Estimates, from a fitted model

For each compound: ML-estimated Debye temperature [K]; ML-estimated mean atomic volume [Å³]
Hf<sub>6</sub>SiPdC<sub>4</sub> 400 14.23
BaP12Si7 410 19.92
V<sub>2</sub>InC 480 13.27
BaTi<sub>13</sub> 320 19.27
GaRb5Sn2 130 43.4
Zr<sub>3</sub>CrSe<sub>6</sub> 260 22.4
PdBS (Pbca) 360 13.89
K<sub>3</sub>BiCl<sub>6</sub> 170 30.5
Ag<sub>2</sub>Sb 190 20.4
cubic Cr<sub>0.8</sub>Os<sub>0.2</sub> (Pm-3n) 490 12.51
Na<sub>2</sub>Fe<sub>3</sub>B 320 16.80
GdGa5Co 350 17.36
W<sub>4</sub>Re<sub>2</sub>Lu<sub>8</sub> 200 22.0
Pd<sub>0.195</sub>Ni<sub>0.78</sub>Mn<sub>1.05</sub>Te<sub>0.975</sub> 230 18.95
B<sub>6</sub>Cl<sub>6</sub>Ge<sub>6</sub>V 320 18.22
cubic Ni<sub>2</sub>GaGe (Fm-3m) 260 12.25
CeGeRh2 240 18.37
Ba2Y2GeBi2Se10 200 28.0
Pb0.86Sn0.14Se0.8Te0.2 (Fm-3m) 180 29.5
MoReOs 400 14.74
tetragonal LaP<sub>2</sub>S<sub>2</sub> (I4/mmm) 310 22.0
Mn<sub>3</sub>Sb<sub>2</sub> 230 19.58
Ga0.1In0.9 120 25.3
La3NdHf2Ge5 270 24.0
CaGa<sub>3</sub> 310 20.8
Co(TiS<sub>2</sub>)<sub>2</sub> 420 16.30
Li<sub>0.3</sub>P<sub>0.2</sub>Ta<sub>0.8</sub>O<sub>2</sub> 410 11.62
Ca<sub>3</sub>In<sub>13</sub>Rh<sub>4</sub> 240 21.8
K<sub>5</sub>Co<sub>2</sub>S<sub>5</sub> 230 26.9
Zr5Ru0.3Ge2.7 340 19.45
Yb<sub>2</sub>Ir<sub>4</sub>Ru 220 16.72
Os0.1Fe0.923Sb 310 17.64